distrontium cerate (Pbam) was studied in ML-DFT-r2SCAN, where its stiffness matrix element C66 equals 49.6 GPa.

Ba8InPdTa2 (P2/m) was studied in ML-DFT-r2SCAN, where its K equals 14 GPa.

Within ML-DFT-r2SCAN, AgPdF4 (C2/m) (at 300 K) is found to have a four-phonon percentage of the total scattering rate of heat-carrying phonons of 19.2.

CoF6NaRb2 (P-1) was studied in ML-r2SCAN+U, where its predicted direct band gap deformation potential ∂E_g,dir/∂ln V equals 0.05 eV.